# Output of a DFT surrogate (not first-principles results)

formula & symmetry & case & theory & remark & result \\
\hline
Mg4Au2O3 & P-3m1 & - & ML-DFT (r2SCAN) & - & plasma frequency 4.2 eV \\
glassy Si-B-O-N (cation ratio Si:B = 83:17, N/(N+O) = 0.35) & - & - & ML-r2SCAN with HSE06's shift & a learned potential made the glass; this method failed a lab check & estimated Tauc gap energy E$_{T}$ 5.4 eV \\
Hf$_{4}$P$_{3}$ (hafnium phosphide) & No. 166 & (10$\bar{1}$7) surface & ML-DFT (r2SCAN) & - & surface energy per unit area 1.5 J m⁻² \\
melt-quenched amorphous Co–Fe–Ni (47 at.% Co, 29 at.% Fe and 24 at.% Ni) & - & - & ML-DFT (r2SCAN) & a learned potential made the glass & mass density 8.5 g/cm^3 \\
Sr2YTaO6 & P21/c & - & ML-DFT (r2SCAN) & - & average electron effective mass 0.8 m_0 \\
Ga$_{11}$AlO$_{18}$ (gallium aluminum oxide) & No. 8 & (10$\bar{3}$) surface & ML-RPBE & - & CO adsorption energy (RPBE) -0.5 eV \\
R-3m KPrS2(10-14) on R-3c Al2O3(01-12) & - & - & ML-r2SCAN+rVV10 with HSE06 band edges & 4f levels left out & valence-band offset (KPrS$_{2}$ minus Al$_{2}$O$_{3}$) 2.1 eV \\
amorphous Si65La19Co9Al7 oxynitride with 50% N & - & - & ML-r2SCAN with HSE06's shift & a learned potential made the glass; this method failed a lab check & estimated Tauc gap energy E$_{T}$ 4.1 eV \\
Rh$_{2}$MoO$_{6}$ (rhodium molybdenum oxide) & No. 136 & (001) surface & ML-DFT (r2SCAN) & - & vacuum work function 4.7 eV \\
amorphous B64Nb24W12 oxide & - & - & ML-DFT (r2SCAN) & a learned potential made the glass & ε(0) 8 \\
Na2Tl4Cu3O12 & P21 & - & ML-r2SCAN+U & - & K$_{0}$ 91 GPa \\
CaLa4As12Ir3Rh4 & P-6m2 & - & ML-DFT (PBEsol) & - & estimated band gap E$_{g}$ 0.0 eV \\
BePd in contact with GaSb (110) & - & - & ML-DFT (r2SCAN) & - & interface energy per unit area 0.6 J m⁻² \\
body-centered cubic niobium metal & - & Nb vacancy hopping, path: the easiest & ML-r2SCAN on a learned potential's paths & - & migration barrier E$_{m}$ 0.5 eV \\
Ti3Be15TlGaC4N16 & P-1 & (011) surface & ML-r2SCAN+rVV10 & - & surface energy per unit area 1.2 J m⁻² \\
K(110) on V-ended SrVO3(001) (cubic perovskite structure) & - & - & ML-r2SCAN+rVV10 & this method failed a lab check & ideal work of separation 1.3 J m⁻² \\
LaMg2VN4 & Pmn21 & V on N's site & ML-r2SCAN with HSE06 band edges & further charges may be stable & (+1/0) charge transition level above the VBM 2.3 eV \\
Ni$_{5}$ZnNO$_{10}$H$_{7}$F$_{4}$ & No. 4 & - & ML-r2SCAN+rVV10 & - & estimated band gap E$_{g}$ 1.7 eV \\
W2AgB2 & P4/mbm & neutral W vacancy, W-rich & ML-DFT (r2SCAN) & - & E$_{f}$ 1.4 eV \\
CeZnAg6BiO3F9 & P21/m & - & ML-DFT (r2SCAN) & - & hole effective mass 3 m_0 \\
Pa3PdAl4 & P4/mmm & (104) surface & an ML model of the study of adsorption in HSE06+D4 (starting from r2SCAN's structures) & - & HSE06+D4 adsorption energy of nitrogen -2.7 eV \\
AgIn–amorphous ZrO$_{2}$ interface & - & - & ML-DFT (r2SCAN) & a learned potential made the glass & ideal work of separation with unrelaxed surfaces 0.4 J m⁻² \\
Al (111) (Fm$\bar{3}$m)/InN (10$\bar{1}$0) (P6$_{3}$mc) junction & - & - & ML-r2SCAN+rVV10 & this method failed a lab check & ideal work of separation 2.2 J m⁻² \\
RbAlMo2O8 & P-3m1 & - & ML-hybrid DFT (HSE06) & - & estimated band gap E$_{g}$ 5.5 eV \\